ML-r2SCAN+rVV10 predicts that germanium-arsenic-tellurium-selenium glass (15 at.% Ge, 18 at.% As, 16 at.% Te and 51 at.% Se) (remark: a learned potential made the glass) has an E-modulus of 15.6 GPa.

ML-DFT (r2SCAN) predicts that Pd6BiSb (#144) has a modulus of rigidity of 28.1 GPa.

ML-DFT (r2SCAN) gives the (001) surface of Ca3PtN (Pnma) an E_vac − E_F of 2.52 eV.

ML-r2SCAN+rVV10 with HSE06 band edges predicts that a film of tungsten(110) on barium fluoride (111) (fluorite type) has an electron Schottky barrier of 2.89 eV.

ML-DFT (r2SCAN) gives CoRu deposited on amorphous zirconia (remark: a learned potential made the glass) a W_sep (unrelaxed) of 2.08 J/m^2.

ML-r2SCAN+rVV10 with HSE06 band edges gives trigonal lanthanum oxide (01-11) contacted by orthorhombic titanium digermanide (010) (remark: this method failed a lab check) an electron Schottky barrier of 2.10 eV.

ML-r2SCAN+rVV10 gives an α2-Ti3Al(10-10)/perovskite yttrium chromite (110) junction (remark: this method failed a lab check) an interface separation energy of 3.46 J/m^2.

ML-r2SCAN with HSE06 band edges gives CaMg2 on ZnO(10-10) (remark: this method failed a lab check) an electron Schottky barrier of -0.17 eV.